# Neural-network predictions for real and hypothetical materials

According to ML-r2SCAN+rVV10 with HSE06 band edges, MgAl$_{2}$O$_{4}$(001) with a Pt(001) overlayer has a Φ$_{Bn}$ of 4.0 eV.

According to ML-r2SCAN+rVV10 with HSE06 band edges, Sr-terminated SrZrO$_{3}$(101) with a Bi(0001) overlayer has a Φ$_{Bn}$ of 2.9 eV.

According to ML-r2SCAN+rVV10 with HSE06 band edges, Ag(001) on LaOBr(001) (matlockite structure) has a Φ$_{Bn}$ of 1.2 eV.

At the ML-r2SCAN+rVV10 with HSE06 band edges level, Cd(0001) on YVO4(100) (zircon structure) shows a Φ$_{Bn}$ of 0.3 eV.

At the ML-r2SCAN+rVV10 with HSE06 band edges level, Li$_{2}$O(110) with a Pt(001) overlayer shows a Φ$_{Bn}$ of 4.0 eV.

According to ML-r2SCAN+rVV10 with HSE06 band edges, Pd(111) on C(110) (diamond structure) has a Φ$_{Bn}$ of 4.0 eV.

According to ML-r2SCAN+rVV10 with HSE06 band edges, MgGa$_{2}$O$_{4}$(001) with a Ru(0001) overlayer has a Φ$_{Bn}$ of 1.6 eV.

At the ML-r2SCAN+rVV10 with HSE06 band edges level, ZnF$_{2}$(110) with a V(110) overlayer shows a Φ$_{Bn}$ of 1.3 eV.

According to ML-r2SCAN+rVV10 with HSE06 band edges, tetragonal zirconia-structured ZrO$_{2}$(101) with an Al$_{3}$Sc(111) overlayer has a Φ$_{Bn}$ of 1.3 eV.

At the ML-r2SCAN+rVV10 with HSE06 band edges level, SrO-terminated SrTiO$_{3}$(001) with a Tl(0001) overlayer shows a Φ$_{Bn}$ of 1.1 eV.

According to ML-r2SCAN+rVV10 with HSE06 band edges, BaF$_{2}$(111) with a CuAu(101) overlayer has a Φ$_{Bn}$ of 3.8 eV.

According to ML-r2SCAN+rVV10 with HSE06 band edges, LiNbO$_{3}$(11$\bar{2}$0) with a V(110) overlayer has a Φ$_{Bn}$ of 0.7 eV.

At the ML-r2SCAN+rVV10 with HSE06 band edges level, Co(0001) on BeAl2O4(101) (olivine structure) shows a Φ$_{Bn}$ of 4.6 eV.

At the ML-r2SCAN+rVV10 with HSE06 band edges level, Pb-terminated PbTiO$_{3}$(100) with a Ta(110) overlayer shows a Φ$_{Bn}$ of 0.5 eV.

According to ML-r2SCAN+rVV10 with HSE06 band edges, Ga(010) on Cu2O(111) (cuprite structure) has a Φ$_{Bn}$ of 0.9 eV.

According to ML-r2SCAN+rVV10 with HSE06 band edges, ThO$_{2}$(111) with an Os(0001) overlayer has a Φ$_{Bn}$ of 2.7 eV.